Approximate values: calculated results with some random noise added.

For reference, the approximate HSE06 migration barrier (in all three dimensions) for Fe_i diffusion in diamond-cubic Si (Fd-3m, singly positive, unpaired electrons: 3) (remark: The lowest form's or the saddle's largest moves, in the smaller cell and then in HSE06, add up to over 0.8 Å, so HSE06's value is less sure) is about 0.76 eV.
The approximate r2SCAN value of the migration barrier (in all three dimensions) for diffusion of zinc-site magnesium via zinc vacancies in zinc-blende ZnS (F-43m, doubly negative) is 1.74 eV.
For diffusion of aluminum-site zirconium via aluminum vacancies in zinc-blende AlAs (F-43m, doubly negative), the migration barrier (in all three dimensions) expected from approximate HSE06 is 2.2 eV.
Entry for N_i diffusion in α-quartz SiO2 (P3221, triply negative) (remark: r2SCAN's barrier changed by +0.39 eV from the smaller supercell to the larger, so it may not be converged in the cell's size; In r2SCAN another form that isn't compact lies up to 0.2 eV below the one that the barrier counts from; The lowest form's or the saddle's largest moves, in the smaller cell and then in HSE06, add up to over 0.8 Å, so HSE06's value is less sure): approximate r2SCAN migration barrier (in all three dimensions) = about 1.67 eV.
The table lists the approximate HSE06 migration barrier (in all three dimensions) for Sb_i diffusion in rock-salt MgO (Fm-3m, singly negative) as 1.2 eV.
Based on approximate HSE06, the migration barrier (within the (0 0 1) plane) for Sb_i diffusion in wurtzite GaN (P63mc, singly negative) (remark: In r2SCAN a form with the displaced host atom further from the guest, or the host further rearranged, lies up to 0.3 eV below the lowest compact form) is estimated at about 2.4 eV.
Estimated migration barrier (along [0 0 1]) for Ti_i diffusion in zircon-type HfSiO4 (I41/amd, doubly positive, unpaired electrons: 2) (approximate HSE06): 0.22 eV.
The approximate r2SCAN result for the migration barrier (along [0 0 1]) of Pd migration by the interstitial mechanism in GeO2 (P3121, α-quartz, charge 0) is about 0.50 eV.
Based on approximate r2SCAN, the migration barrier (in all three dimensions) for Pd migration by the vacancy mechanism in CoSi2 (Fm-3m, fluorite-type, on Co's site, paired with a vacancy of Co) is estimated at 2.49 eV.
In this work, the migration barrier (along [0 1 0]) for Sb_i diffusion in ordered crystalline InGaZnO4 (P2/m, triply positive) (remark: In r2SCAN a form with the displaced host atom further from the guest, or the host further rearranged, lies up to 0.3 eV below the lowest compact form) at the approximate HSE06 level is 1.7 eV.
When Li_i diffusion in ordered zinc-blende SiGe (F-43m, singly positive) is treated with approximate HSE06, the migration barrier (in all three dimensions) is 0.64 eV.
In this work, the migration barrier (in all three dimensions) for Br_i diffusion in zinc-blende CdTe (F-43m, singly negative) at the approximate r2SCAN level is about 1.0 eV.
System: Cr migration by the interstitial mechanism in MgO (Fm-3m, rock-salt, charge +3, unpaired electrons: 3) (remark: 1 of the search's elastic bands or relaxations gave no result, which could hide a lower path; In r2SCAN a form with the displaced host atom further from the guest, or the host further rearranged, lies up to 0.8 eV below the lowest compact form); functional: approximate r2SCAN; migration barrier (in all three dimensions): about 1.0 eV.
